{"formula": "Co2Pt2O7", "sg": "Fd-3m", "xc": "ML-r2SCAN+U", "reflectivity (550 nm) [%]": 15.8}
{"formula": "Ta4Ti3Ni3Ru2", "sg": "P-6", "xc": "ML-r2SCAN+rVV10", "theoretical density [g/cm^3]": 11.6}